Estimates, from a fitted model

Columns: ML-estimated formation enthalpy [eV atom⁻¹]; ML-estimated Debye temperature [K]; ML-estimated highest phonon frequency ω_max [cm^-1]; ML-estimated thermal conductivity [W/(cm K)]; ML-estimated melting point [K]
ScH8BrO8 [P21/c, No. 14]: -1.12 358 2788 0.011 530
Al2Sr2O5: -3.37 499 853 0.030 2000
P0.2As0.8: 0.00 242 365 0.047 810
CeMg2: -0.12 244 243 0.12 1000
AlN2: -0.80 1191 1015 0.63 1700
AgRbS: -0.79 178 239 0.008 1000
Cu2Te2Cl: -0.33 181 226 0.016 790
Fe3Nb: -0.07 405 282 0.22 1700
barium nitride (Ba3N2) [Ia-3, No. 206]: -0.66 168 413 0.011 1200
CuH2: 0.13 412 1763 0.059 600
CaY2O4 [Pnma]: -3.74 494 631 0.030 2400
Ir2Cu2S5: -0.40 269 396 0.059 1400
TlAs: 0.00 171 175 0.039 710
vanadium monohydride (VH): -0.20 630 1189 0.43 1500
HBrO3: -0.25 247 1763 0.015 370
Al2NaH7: -0.12 467 1926 0.048 510
Sc2Ho [P63/mmc, No. 194]: -0.12 256 202 0.11 1600
SrCsAsO4: -2.40 294 870 0.016 1500
ScClO: -3.34 358 604 0.08 1800
TlBe4Zr2Cs12F29: -3.35 200 757 0.0063 930
KTl2VF6: -2.66 222 544 0.010 1000
Sb5Sn3: -0.07 195 140 0.15 670
rubidium dibromoiodide (RbIBr2): -1.12 108 189 0.0050 520
SnN: 0.06 348 547 0.32 1300